| Crystal | Space group | Theory | Interband contribution to ε_2 at 2 eV |
|---|---|---|---|
| ordered Mg0.5Zn0.5In2 | #47 | ML-r2SCAN | 17.6 |
| TaRhP | #62 | ML-r2SCAN | 22.7 |
| LaV4Ag | #216 | ML-r2SCAN | 24.1 |
| Zr3RhIn3Ge2 | #189 | ML-r2SCAN | 21.2 |
| Eu2MgZn6In2Au3Cl | #160 | ML-r2SCAN | 18.5 |
| La2Pd4RhAl3 | #115 | ML-r2SCAN | 15.0 |
| Ca3Hf2N4 | #164 | ML-r2SCAN | 2.76 |
| Sr2RhP | #160 | ML-r2SCAN+rVV10 | 7.3 |